Output of a DFT surrogate for materials that may not exist (not simulated directly).

When YZr7Ag2N4 (Cm, no. 8) is calculated with ML-DFT (r2SCAN), the modulus of rigidity is 74 GPa.

When LiRh6In5 (Immm, no. 71) is calculated with ML-DFT (r2SCAN), the modulus of rigidity is 76 GPa.

We ran ML-DFT (r2SCAN) on Ho3CrC3 (Cmcm, no. 63) and found that its modulus of rigidity is 72 GPa.

We ran ML-DFT (r2SCAN) on Sr3Ru2Sn2O3 (R32, no. 155) and found that its modulus of rigidity is 40 GPa.

We ran ML-DFT (r2SCAN) on Sr4Hg3Au (I4/mmm) and found that its modulus of rigidity is 18 GPa.

We ran ML-r2SCAN+rVV10 on C13H8O3S (C2/c) and found that its modulus of rigidity is 5 GPa.

We ran ML-DFT (r2SCAN) on TaPt2B (P21/m, no. 11) and found that its modulus of rigidity is 83 GPa.

We ran ML-DFT (r2SCAN) on Sr3Cd4Sn4 (Immm, no. 71) and found that its modulus of rigidity is 24 GPa.